{"compound": "UMoH12C18O6", "space_group": "Pna2_1, no. 33", "method": "ML-r²SCAN+rVV10", "electron effective mass [m₀]": 18.6}
{"compound": "kotoite-type cadmium orthoborate", "method": "ML-DFT (r2SCAN)", "hole effective mass m_h* [m₀]": 1.67}
{"compound": "InP–GaSb0.5As0.5 heterointerface grown on GaSb(001)", "method": "ML-HSE06+SOC", "remark": "this method failed a lab check", "conduction-band edge of GaAs0.5Sb0.5 above that of InP [eV]": -0.01}
{"compound": "Li3IrO4", "space_group": "C2/m, no. 12", "method": "ML-DFT (r2SCAN)", "static ε_r": 21.0}
{"compound": "c-BN (001) contacted by LaC2", "method": "ML-r²SCAN with HSE06 band edges", "remark": "this method failed a lab check", "E_c − E_F at the interface [eV]": 3.29}
{"compound": "In9Ga4BiP12", "space_group": "R3", "method": "ML-DFT (r2SCAN)", "optical permittivity ε_opt": 10.7}
{"compound": "non-crystalline lanthanum hafnium aluminum oxide (Hf/(La+Hf+Al) = 0.33, Al/(La+Hf+Al) = 0.22)", "method": "ML-r²SCAN+rVV10", "remark": "a learned potential made the glass", "Young's modulus (Y) [GPa]": 104}
{"compound": "Mg8Cu7As7P2", "space_group": "P-1, no. 2", "method": "ML-DFT (r2SCAN)", "static ε_r": 26.5}
{"compound": "Mg2Re2Te5As2Se3", "space_group": "P2_1, no. 4", "method": "ML-DFT (r2SCAN)", "electron effective mass [m₀]": 0.87}
{"compound": "Si2CaO5", "space_group": "P-31m, no. 162", "method": "ML-r²SCAN+U", "heat of formation [eV per atom]": -3.14}
{"compound": "HfTiSb", "space_group": "I4/mmm, no. 139", "method": "ML-DFT (r2SCAN)", "estimated VBM–CBM gap [eV]": 0.00}
{"compound": "CaNi4Ir", "space_group": "Cmmm, no. 65", "method": "ML-DFT (PBEsol)", "estimated VBM–CBM gap [eV]": 0.00}
{"compound": "AgSnGeO5", "space_group": "P2_1/c, no. 14", "method": "ML-DFT (r2SCAN)", "bulk modulus K [GPa]": 104}
{"compound": "Al0.125In0.875P–AlAs heterointerface grown on InP(001)", "method": "ML-HSE06+SOC", "remark": "this method failed a lab check", "conduction-band edge of AlAs above that of In0.875Al0.125P [eV]": 0.17}
{"compound": "BiCrS2", "space_group": "P2_1/m, no. 11", "method": "ML-r²SCAN+rVV10", "G [GPa]": 23.6}
{"compound": "AlGaN2 (0001) contacted by Ca3Au", "method": "ML-r²SCAN with HSE06 band edges", "remark": "this method failed a lab check", "E_c − E_F at the interface [eV]": 1.15}
{"compound": "Tb4CoRh3W4", "space_group": "P-42_1m, no. 113", "method": "ML-r²SCAN, quasi-harmonic to first order", "average linear CTE at 300 K (r2SCAN) [ppm/°C]": 6.9}
{"compound": "RbNaTcI6", "space_group": "P-31c, no. 163", "method": "ML-r²SCAN+rVV10", "heat of formation [eV per atom]": -0.82}
{"compound": "lithium orthosilicate", "space_group": "Cmcm, no. 63", "system": "Al incorporated on the Si sublattice, in the growth that favours it most", "method": "ML-r²SCAN with HSE06 band edges", "remark": "further charges may be stable", "energy of defect formation with the Fermi level at the gap centre [eV]": -0.38}
{"compound": "monolayer arsenene on Td-WTe2", "method": "ML-r²SCAN+rVV10 with HSE06 band edges", "remark": "this method failed a lab check", "E_c − E_F at the interface [eV]": 1.18}
{"compound": "CdS (0001) contacted by FeGe", "method": "ML-DFT (r2SCAN)", "interfacial energy γ [J/m²]": 1.23}
{"compound": "a-Hf0.9Si0.1O2/3C-SiC", "method": "ML-r²SCAN with hybrid band edges", "remark": "a learned potential made the glass; this method failed a lab check", "conduction-band edge of Hf0.9Si0.1O2 above that of 3C-SiC [eV]": 2.51}
{"compound": "PuTa2In2SnO12", "space_group": "P4_2nm, no. 102", "method": "ML-DFT (LDA)", "G [GPa]": 81}
{"compound": "InAlP2 (001) contacted by TaIr", "method": "ML-DFT (r2SCAN)", "interfacial energy γ [J/m²]": 0.89}